Neural-network predictions for real and hypothetical materials.

With ML-r2SCAN+rVV10, we obtain for P63/mcm Zr5Al3C(10-10) on C2/c SrGa4O7(110) (remark: this method failed a lab check) a W<sub>sep</sub> of 2.35 J/m². Calculations on a film of AlInP<sub>2</sub> (001) [zincblende (100)] on hexagonal MoS<sub>2</sub> (0001) with ML-r2SCAN+rVV10 (remark: this method failed a lab check) yield a W<sub>sep</sub> of 0.39 J/m².